Estimates, from a fitted model

Columns: ML-estimated Young's modulus [GPa]; ML-estimated formation enthalpy per atom [eV/atom]
Ti<sub>0.95</sub>Hf<sub>0.05</sub>Zr<sub>0.33</sub>N<sub>0.58</sub> is 254 -1.30
Zr<sub>4</sub>WIn<sub>4</sub>O is 156 -0.83
Ba<sub>0.92</sub>Ni<sub>4</sub>Sb<sub>2.1</sub>Sn<sub>9.9</sub> is 105 -0.32
Zr<sub>4</sub>TlC<sub>3</sub> is 257 -0.95
Ti<sub>0.7</sub>V<sub>0.3</sub>C is 476 -0.85
AsSnAu<sub>3</sub> is 59 -0.07
Li0.15Mg0.7Al0.15Si0.06B1.94 is 258 -0.25
NiB2 (P6/mmm) is 287 -0.13
Gd<sub>3</sub>Mg<sub>2</sub>Si<sub>4</sub> is 134 -0.70
Sn<sub>4</sub>Ir<sub>3</sub> is 159 -0.31
TiNbOHf is 206 -1.48
CeZn<sub>4</sub>Br is 83 -0.65
YHfZrTaNbN<sub>5</sub> is 393 -1.68
Ti<sub>0.8</sub>V<sub>0.2</sub>C (Fm-3m, No. 225) is 469 -0.88
CdTe3 is 35.3 -0.19
Ni<sub>2</sub>Zn<sub>3</sub>B is 174 -0.27
ZrP<sub>2</sub>S<sub>7</sub> is 30.0 -0.77
Fe2SnN is 142 -0.15
Nb<sub>2</sub>AlO (P6<sub>3</sub>/mmc, No. 194) is 228 -1.27
Al1.01Co0.495Cu0.099Ni0.396 is 219 -0.56
TiFe<sub>2</sub>Al<sub>0.2</sub>Be<sub>0.8</sub> is 227 -0.28
NiPdRhP is 153 -0.54
Mn4N0.8C0.2 is 221 -0.17
HfZr<sub>4</sub>Sc<sub>4</sub>N is 112 -0.50